Surrogate-model predictions

Task: estimate the ML-predicted HSE06 result for the Fe_Ga-Y_Ga pair in wurtzite GaN in P63mc (remark: shallow levels aren't counted).
Answer: CBM-referenced depth of ε(0/-1) 0.5 eV

Q: What does ML-predicted HSE06 give for Si substituting for Ga paired with substitutional Ge on the In site at nearest-neighbour distance in CuAu-I ordered InGaAs2 in P-4m2 (an ordered alloy)?
A: The neutral complex dissociation energy is -0.31 eV.

Q: What does ML-estimated HSE06 give for N occupying one Si site as a nearest neighbour of F substituting for Si in diamond cubic Si in Fd-3m?
A: The binding energy evaluated at the valence band's top is 2.43 eV.

Q: What does surrogate HSE06 give for a nearest-neighbor pair of a Cl atom at an interstitial site and a Mg_Sr substitution in tetragonal SrTiO3 in I4/mcm?
A: The binding energy of the 0 complex is 0.39 eV.

Q: What does estimated HSE06 give for Se occupying one N site and Ta on the Si sublattice on neighbouring sites in beta-Si3N4?
A: The binding energy of the neutral pair is 1.94 eV.

Task: estimate the estimated HSE06 result for the 1NN complex of a single N interstitial with La on the Hf sublattice in monoclinic HfO2 in P21/c.
Answer: binding energy (positive if they attract) (La_Hf(-1) + N_i(0) → La_Hf–N_i(-1)) 0.46 eV

Task: estimate the estimated HSE06 result for the Nb_Zn-Si_S complex in zinc-blende ZnS in F-43m (remark: shallow levels aren't counted).
Answer: +1/0 ionization level above the VBM 1.01 eV

Q: What does surrogate HSE06 give for substitutional Be on the B site as a nearest neighbour of a single Ge atom replacing B in zinc-blende BAs?
A: The energy gain upon Be_B(-1) + Ge_B(+1) → Be_B–Ge_B(0) is 0.44 eV.

Q: What does ML-predicted HSE06 give for a complex of a N atom occupying an O site and Ti substituting for Ge in rutile GeO2 (remark: shallow levels aren't counted)?
A: The location of ε(+5/+3) above the valence band edge is 0.33 eV.

Task: estimate the ML-r2SCAN result for the +2 state of diffusing Au interstitials in CaF2 in Fm-3m (fluorite-type).
Answer: migration barrier 1.97 eV

Q: What does ML-estimated HSE06 give for a Zr_Zn substitution beside substitutional Ba on the Ga sublattice in InGaZnO4 in P2/m (an ordered alloy) (remark: shallow levels aren't counted)?
A: The ε(+3/+2) above the valence band maximum is 0.2 eV.

Task: estimate the ML-estimated HSE06 result for a nearest-neighbor pair of Sn at an Y site and Be on the Y site in cubic Y2O3.
Answer: fixed-charge binding energy for Be_Y(+1) + Sn_Y(+1) → Be_Y–Sn_Y(+2) 0.49 eV

Task: estimate the ML-estimated HSE06 result for a nearest-neighbor pair of substitutional Ge on the Mo sublattice and Ga on the Mo site in 2H-MoS2 (remark: shallow levels aren't counted).
Answer: thermodynamic charge transition level (-1/-2) from the valence band 0.52 eV

Task: estimate the surrogate HSE06 result for substitutional B on the Si site and Ge substituting for Si side by side in SiGe, ordered as zinc blende (the real alloy is random).
Answer: binding energy for all-neutral constituents 0.03 eV

Q: What does ML-HSE06 give for interstitial Fe next to interstitial H in diamond?
A: The binding energy (Fermi level at the valence band's top) is -0.09 eV.

Q: What does estimated HSE06 give for Ta on Ti's site next to Zn on Ti's site in rutile TiO2 in P42/mnm?
A: The complex binding energy, Ta_Ti(+1) + Zn_Ti(0) → Ta_Ti–Zn_Ti(+1) is 0.16 eV.

Q: What does ML-predicted HSE06 give for the nearest-neighbour configuration of substitutional Sc on the B site and Ga substituting for B in c-BN?
A: The binding energy of the complex formed via Ga_B(0) + Sc_B(0) + h⁺ → Ga_B–Sc_B(+1) is -0.15 eV.

Q: What does ML-predicted r2SCAN give for interstitial vanadium diffusion in rutile tin dioxide in P42/mnm, #136 (charge state +2)?
A: The migration barrier is 1.13 eV.

Q: What does ML-predicted HSE06 give for the Cl_N-Zn_Al pair in wurtzite AlN (remark: shallow levels aren't counted)?
A: The ε(+1/-1) referenced to the valence band edge is 5.24 eV.

Task: estimate the ML-HSE06 result for the Mg_Al-C_i complex in α-Al2O3.
Answer: binding energy of the +3 complex 2.31 eV

Task: estimate the surrogate HSE06 result for a single La atom replacing Ga with a single Cl interstitial as its nearest neighbour in β-Ga2O3.
Answer: binding energy with the Fermi level at the conduction band's bottom 0.6 eV

Task: estimate the surrogate r2SCAN result for Fe migration by the interstitial mechanism in Cu2O in Pn-3m (cuprite, charge +2).
Answer: migration barrier 0.38 eV

Task: estimate the ML-HSE06 result for a complex of a vacant Si site and interstitial H in α-quartz SiO2.
Answer: E_B (neutral) 4.84 eV

Q: What does ML-predicted HSE06 give for Cu on the Zr sublattice adjacent to an empty Hf lattice site in Hf0.5Zr0.5O2 in hafnia's polar orthorhombic form, with Hf and Zr in alternate (001) planes (remark: shallow levels aren't counted)?
A: The ε(-2/-3) above the valence band maximum is 1.99 eV.